Estimated by a model fitted to DFT

Formula  System  Theory  Binding energy (> 0 is attractive) for Cr<sub>i</sub><sup>0</sup> + Na<sub>i</sub><sup>+1</sup> → (Cr<sub>i</sub>-Na<sub>i</sub>)<sup>+1</sup> [eV]
GaN  interstitial chromium atom neighboring an interstitial sodium atom  ML-estimated HSE06 hybrid DFT  0.37